# Predictions of a model fitted to DFT for possibly hypothetical materials (not calculations)

We ran ML-r²SCAN + SOC on K3Ta2S11 (C2/c) and found that its electronic band gap at the r2SCAN+SOC level is 1.92 eV.

We ran ML-r²SCAN + SOC on BaAlO(BO3) (Pccn) and found that its electronic band gap at the r2SCAN+SOC level is 5.02 eV.

When AlIrF6 (C2/m) is calculated with ML-r²SCAN + SOC, the electronic band gap at the r2SCAN+SOC level is 2.52 eV.

When PbHBr3 (Pna2_1) is calculated with ML-r²SCAN + SOC, the electronic band gap at the r2SCAN+SOC level is 2.81 eV.

We ran ML-r²SCAN + SOC on SnInF4 (P-1) and found that its electronic band gap at the r2SCAN+SOC level is 2.56 eV.

We ran ML-r²SCAN + SOC on NbNdO4 (Pna2_1) (remark: 4f levels left out) and found that its electronic band gap at the r2SCAN+SOC level is 3.86 eV.

We ran ML-r²SCAN + SOC on Rb8YbNb3Sn3As8Pb (C2/c) and found that its electronic band gap at the r2SCAN+SOC level is 0.48 eV.

When RbAsSeO6 (P312) is calculated with ML-r²SCAN + SOC, the electronic band gap at the r2SCAN+SOC level is 3.53 eV.